Rough figures, taken from calculations and perturbed at random

W interstitial migration in corundum Al$_{2}$O$_{3}$ (space group R$\bar{3}$c) (doubly positive, unpaired electrons: 2) was studied in approximate r2SCAN (remark: 1 of the search's elastic bands or relaxations gave no result, which could hide a lower path), where its migration energy barrier along the [0 0 1] direction equals 4.11 eV.
Within approximate r2SCAN, C interstitial migration in monoclinic ZrO$_{2}$ (space group P2$_{1}$/c) (net charge +4) is found to have a migration energy barrier along the [0 0 1] direction of 0.26 eV.
W interstitial migration in ordered crystalline InGaZnO$_{4}$ (space group P2/m) (net charge +4) was studied in approximate HSE06 (remark: In r2SCAN a form with the displaced host atom further from the guest, or the host further rearranged, lies up to 0.8 eV below the lowest compact form), where its migration energy barrier along the [0 1 0] direction equals 1.25 eV.
Within approximate HSE06, W interstitial migration in garnet Y$_{3}$Al$_{5}$O$_{12}$ (space group Ia$\bar{3}$d) (doubly positive, unpaired electrons: 2) is found to have a ΔE$_{m}$ for 3D migration of 1.46 eV.
Co migration by the vacancy mechanism in Rh (space group Fm-3m) (fcc, on Rh's site, paired with a vacancy of Rh) was studied in approximate r2SCAN, where its ΔE$_{m}$ for 3D migration equals 1.64 eV.
Within approximate r2SCAN, H interstitial migration in bcc Ta (space group Im$\bar{3}$m) is found to have a ΔE$_{m}$ for 3D migration of 0.32 eV.
Pt migration by the interstitial mechanism in LiTaO3 (space group R3c) (rhombohedral, charge 0) was studied in approximate r2SCAN, where its migration energy barrier along the [2 1 1] direction equals 0.58 eV.
Vacancy-mediated B diffusion on the Y sublattice in bixbyite Y$_{2}$O$_{3}$ (space group Ia$\bar{3}$) (triply negative) was studied in approximate HSE06, where its ΔE$_{m}$ for 3D migration equals 2.54 eV.
Ge interstitial migration in rutile SnO$_{2}$ (space group P4$_{2}$/mnm) (net charge +4) was studied in approximate r2SCAN, where its migration energy barrier along the [0 0 1] direction equals 0.71 eV.
Within approximate r2SCAN, P interstitial migration in α-quartz SiO$_{2}$ (space group P3$_{2}$21) (singly negative) is found to have a migration energy barrier along the [0 0 1] direction of 1.17 eV.
Within approximate r2SCAN, vacancy-mediated Sn diffusion on the Zn sublattice in zinc-blende ZnSe (space group F$\bar{4}$3m) (net charge 0) is found to have a ΔE$_{m}$ for 3D migration of 0.94 eV.
Ru interstitial migration in bulk 2H-MoS$_{2}$ (space group P6$_{3}$/mmc) (net charge 0) was studied in approximate r2SCAN (remark: At the highest saddle the closed shell isn't the lowest electronic state; If the spin changes on the way, to 2 unpaired electrons, the barrier in r2SCAN could be as low as 0.87 eV; If the spin changes on the way, to 2 unpaired electrons, the barrier in HSE06 could be as low as 0.78 eV), where its migration barrier in the (0 0 1) plane equals 1.18 eV.
Cu interstitial migration in orthorhombic Si$_{2}$N$_{2}$O (space group Cmc2$_{1}$) (singly positive) was studied in approximate r2SCAN, where its migration energy barrier along the [0 0 1] direction equals 0.04 eV.
Within approximate HSE06, Cl interstitial migration in zinc-blende AlAs (space group F$\bar{4}$3m) (singly positive) is found to have a ΔE$_{m}$ for 3D migration of 1.27 eV.
In interstitial migration in diamond-cubic Si (space group Fd$\bar{3}$m) (singly positive) was studied in approximate HSE06, where its ΔE$_{m}$ for 3D migration equals 1.36 eV.
Within approximate r2SCAN, F interstitial migration in zircon-type ZrSiO$_{4}$ (space group I4$_{1}$/amd) (singly negative) is found to have a migration energy barrier along the [0 0 1] direction of 0.39 eV.
Si interstitial migration in zinc-blende GaP (space group F$\bar{4}$3m) (net charge 0) was studied in approximate r2SCAN, where its ΔE$_{m}$ for 3D migration equals 0.77 eV.
Within approximate HSE06, Ga interstitial migration in wurtzite BeO (space group P6$_{3}$mc) (singly positive) is found to have a migration barrier in the (0 0 1) plane of 0.86 eV.
Ta migration by the vacancy mechanism in ZrN (space group Fm-3m) (rock-salt, on Zr's site, paired with a vacancy of Zr) was studied in approximate r2SCAN, where its ΔE$_{m}$ for 3D migration equals 4.15 eV.
Vacancy-mediated Al diffusion on the Zn sublattice in wurtzite ZnO (space group P6$_{3}$mc) (singly negative) was studied in approximate r2SCAN, where its migration barrier in the (0 0 1) plane equals 1.62 eV.
Mo interstitial migration in rutile TiO$_{2}$ (space group P4$_{2}$/mnm) (net charge +6) was studied in approximate HSE06 (remark: r2SCAN's barrier changed by +0.97 eV from the smaller supercell to the larger, so it may not be converged in the cell's size), where its migration energy barrier along the [1 $\bar{1}$ 0] direction equals 1.55 eV.
Ga migration by the vacancy mechanism in BN (space group F-43m) (zinc-blende, on B's site, paired with a vacancy of B, charge -3) was studied in approximate HSE06, where its ΔE$_{m}$ for 3D migration equals 3.28 eV.
Within approximate HSE06, B interstitial migration in ordered ferroelectric Hf$_{0.5}$Zr$_{0.5}$O$_{2}$ (space group Pc) (singly negative) is found to have a migration energy barrier along the [0 0 1] direction of 1.35 eV.
Ti migration by the vacancy mechanism in La2O3 (space group P-3m1) (hexagonal, on La's site, paired with a vacancy of La, charge -2) was studied in approximate r2SCAN, where its migration barrier in the (0 0 1) plane equals 2.4 eV.
C interstitial migration in fcc Pt (space group Fm$\bar{3}$m) was studied in approximate r2SCAN, where its ΔE$_{m}$ for 3D migration equals 0.86 eV.
Pd interstitial migration in fluorite-type CaF$_{2}$ (space group Fm$\bar{3}$m) (doubly positive, unpaired electrons: 2) was studied in approximate r2SCAN (remark: r2SCAN's barrier changed by -0.37 eV from the smaller supercell to the larger, so it may not be converged in the cell's size), where its ΔE$_{m}$ for 3D migration equals 2.47 eV.
Vacancy-mediated Au diffusion on the Ti sublattice in C54 TiSi$_{2}$ (space group Fddd) was studied in approximate r2SCAN, where its migration energy barrier along the [0 1 1] direction equals 4.39 eV.
Al interstitial migration in α-quartz GeO$_{2}$ (space group P3$_{1}$21) (triply positive) was studied in approximate r2SCAN, where its migration energy barrier along the [0 0 1] direction equals 0.31 eV.
Within approximate r2SCAN, Si interstitial migration in tetragonal SnO (space group P4/nmm) (doubly positive) (remark: r2SCAN's barrier changed by +0.76 eV from the smaller supercell to the larger, so it may not be converged in the cell's size; The r2SCAN search in 216 sites also met a path whose top is at only about 1.3 eV) is found to have a migration barrier in the (0 0 1) plane of 1.89 eV.
Mg migration by the vacancy mechanism in BAs (space group F-43m) (zinc-blende, on B's site, paired with a vacancy of B, charge -4) was studied in approximate HSE06 (remark: The guest and the vacancy have formal charges of one sign, so they may repel, and be kept together only by the definition; The r2SCAN search in 216 sites also met a path whose top is at only about 3.3 eV; The program warned of excitonic_instability at the lowest form or on the highest hop, so an electronic state may not be the lowest; At the highest saddle the closed shell isn't the lowest electronic state; In r2SCAN a state with 2 unpaired electrons is lower at the lowest form or the saddle, and no path was calculated in it), where its ΔE$_{m}$ for 3D migration equals 4.09 eV.
Within approximate r2SCAN, B migration by the interstitial mechanism in WS2 (space group P63/mmc) (bulk 2H, charge -1) is found to have a migration barrier in the (0 0 1) plane of 1.99 eV.
Within approximate r2SCAN, S interstitial migration in cuprite Cu$_{2}$O (space group Pn$\bar{3}$m) (net charge 0, unpaired electrons: 2) is found to have a ΔE$_{m}$ for 3D migration of 0.87 eV.